{"compound": "trigonal Si₂Se₃", "space_group": "No. 147", "system": "(0001)-oriented surface", "method": "ML-r²SCAN+rVV10", "E_surf [J m⁻²]": 0.11}
{"compound": "monoclinic Hf₄(C₂O₄)(PO₄)₂", "space_group": "No. 14", "system": "(011)-oriented surface", "method": "ML-r²SCAN", "E_surf [J m⁻²]": 0.91}
{"compound": "triclinic Ni₇Se₂", "space_group": "No. 1", "system": "(001)-oriented surface", "method": "ML-r²SCAN", "E_surf [J m⁻²]": 0.36}
{"compound": "Si2As", "space_group": "P-62m", "system": "(10-10) surface", "method": "ML-r²SCAN", "E_surf [J m⁻²]": 0.64}
{"compound": "FeAlGe2", "space_group": "R-3m", "system": "(0001) surface", "method": "ML-r²SCAN", "E_surf [J m⁻²]": 0.77}
{"compound": "triclinic Sc₃GaO₄", "space_group": "No. 1", "system": "(1̄11)-oriented surface", "method": "ML-r²SCAN", "E_surf [J m⁻²]": 0.97}
{"compound": "tetragonal MgPtY₃", "space_group": "No. 107", "system": "(103)-oriented surface", "method": "ML-r²SCAN", "E_surf [J m⁻²]": 1.02}
{"compound": "orthorhombic Nd₅Pt₄", "space_group": "No. 62", "system": "(001)-oriented surface", "method": "ML-r²SCAN", "E_surf [J m⁻²]": 0.97}
{"compound": "monoclinic Cs₄SbAs₃S₈", "space_group": "No. 14", "system": "(100)-oriented surface", "method": "ML-r²SCAN", "E_surf [J m⁻²]": 0.15}
{"compound": "YSn3", "space_group": "Pm-3m", "system": "(221) surface", "method": "ML-r²SCAN", "E_surf [J m⁻²]": 0.48}
{"compound": "tetragonal aluminium sulphide", "system": "(112)-oriented surface", "method": "ML-r²SCAN+rVV10", "E_surf [J m⁻²]": 0.55}
{"compound": "tetragonal LaScIn₅", "space_group": "No. 123", "system": "(112)-oriented surface", "method": "ML-r²SCAN+rVV10", "E_surf [J m⁻²]": 0.93}